| Crystal | Space group | Case | Functional | Remark | Result |
|---|---|---|---|---|---|
| Cd3(AsO4)2 | P2_1/c | In_Cd defect | ML-HSE06 | further charges may be stable | transition level above valence band (+1/0) 3.5 eV |
| FeB-structured HfSi(111)/Ni(001) interface | - | - | ML-r2SCAN+rVV10 | this method failed a lab check | work of separation 4.3 J/m² |
| Bi2ZrF11 | Ibam | - | ML-r2SCAN | - | plasma frequency 1.1 eV |
| YC | P2/c | neutral V_Y defect, Y-rich growth conditions | ML-r2SCAN | - | formation energy 3.9 eV |